A neutral sulfur-site vacancy in Mg38TeSe31S6 (P-6, No. 174) (S-rich limit) was studied in ML-r²SCAN, where its energy of formation equals 4.7 eV.

A neutral oxygen-site vacancy in calcium scandate (P2_12_12_1, No. 19) (O-rich limit) was studied in ML-r²SCAN, where its energy of formation equals 7.0 eV.

A neutral carbon-site vacancy in Hf3Ta4C5 (P-1, No. 2) (C-rich limit) was studied in ML-r²SCAN, where its energy of formation equals 2.4 eV.

Within ML-r²SCAN, a neutral yttrium-site vacancy in YZnGa (Pnma, No. 62) (Y-rich limit) is found to have an energy of formation of 3.3 eV.